Machine-learning estimates, not calculations

formula & theory & work of separation [J/m²] \\
\hline
Fm-3m Pt(100) on Pnnm PtGe2(101) & surrogate r2SCAN+rVV10 & 3.65 \\